# Neural-network predictions for real and hypothetical materials

ML-r2SCAN predicts that cubic LaAl2 (lanthanum dialuminide) (Fd-3m) has an absorption cross section per unit volume of a small sphere in water from 400 to 700 nm of 13 μm²/μm³. ML-r2SCAN predicts that TaMoIr2 (P312) has an absorption cross section per unit volume of a small sphere in water from 400 to 700 nm of 7.8 μm²/μm³. ML-r2SCAN gives tetragonal Pd4Co4Si (I4/mmm) an absorption cross section per unit volume of a small sphere in water from 400 to 700 nm of 16 μm²/μm³. ML-r2SCAN gives Al4Ga5Si5Pt10 (P-6) an absorption cross section per unit volume of a small sphere in water from 400 to 700 nm of 12 μm²/μm³. ML-r2SCAN gives hexagonal MgAg3B2 (P6/mmm) an absorption cross section per unit volume of a small sphere in water from 400 to 700 nm of 23 μm²/μm³. ML-r2SCAN gives tetragonal Ti2SiIn (P4/mmm) an absorption cross section per unit volume of a small sphere in water from 400 to 700 nm of 14 μm²/μm³. ML-r2SCAN predicts that SrPd4CuIn2 (Pmmm) has an absorption cross section per unit volume of a small sphere in water from 400 to 700 nm of 25 μm²/μm³. ML-r2SCAN+rVV10 gives tetragonal Sr2SiGe2 (I-4m2) an absorption cross section per unit volume of a small sphere in water from 400 to 700 nm of 13 μm²/μm³. ML-r2SCAN gives monoclinic Mg3TiIn2Hg (C2/m) an absorption cross section per unit volume of a small sphere in water from 400 to 700 nm of 10 μm²/μm³. ML-r2SCAN gives rhombohedral Ca2Mn2AgAs2Pd (R-3) an absorption cross section per unit volume of a small sphere in water from 400 to 700 nm of 14 μm²/μm³. ML-r2SCAN gives orthorhombic Rh2Ag (Cmcm) an absorption cross section per unit volume of a small sphere in water from 400 to 700 nm of 10 μm²/μm³. ML-r2SCAN predicts that AgSe (Fdd2) has an absorption cross section per unit volume of a small sphere in water from 400 to 700 nm of 19 μm²/μm³. ML-r2SCAN predicts that tetragonal TaRhPdPt (I-4m2) has an absorption cross section per unit volume of a small sphere in water from 400 to 700 nm of 7.9 μm²/μm³. ML-r2SCAN gives orthorhombic Ba4CaMgZn3Cu (Cmcm) an absorption cross section per unit volume of a small sphere in water from 400 to 700 nm of 35 μm²/μm³. ML-r2SCAN+rVV10 predicts that monoclinic LaHf2CaBi4 (P2/m) has an absorption cross section per unit volume of a small sphere in water from 400 to 700 nm of 12 μm²/μm³. ML-r2SCAN predicts that Y4Ga8SnIr2Pd6 (Pm) has an absorption cross section per unit volume of a small sphere in water from 400 to 700 nm of 20 μm²/μm³. ML-r2SCAN gives trigonal Ca2RuAl6 (P-3m1) an absorption cross section per unit volume of a small sphere in water from 400 to 700 nm of 15 μm²/μm³. ML-r2SCAN predicts that orthorhombic CaYGe3 (Cmcm) has an absorption cross section per unit volume of a small sphere in water from 400 to 700 nm of 15 μm²/μm³. ML-r2SCAN gives Zn2CoGe (Fmmm) an absorption cross section per unit volume of a small sphere in water from 400 to 700 nm of 11 μm²/μm³. ML-r2SCAN predicts that tetragonal Ga2FeAl (P4/mmm) has an absorption cross section per unit volume of a small sphere in water from 400 to 700 nm of 8.1 μm²/μm³. ML-r2SCAN predicts that tetragonal CoMo2Sr3 (P4/mmm) has an absorption cross section per unit volume of a small sphere in water from 400 to 700 nm of 19 μm²/μm³. ML-r2SCAN predicts that hexagonal AlTiAu6 (P-6m2) has an absorption cross section per unit volume of a small sphere in water from 400 to 700 nm of 15 μm²/μm³. ML-r2SCAN+rVV10 gives monoclinic Sn4SbSeS2 (P2/m) an absorption cross section per unit volume of a small sphere in water from 400 to 700 nm of 10 μm²/μm³. ML-r2SCAN predicts that tetragonal MgIr2Si (P4/mmm) has an absorption cross section per unit volume of a small sphere in water from 400 to 700 nm of 17 μm²/μm³.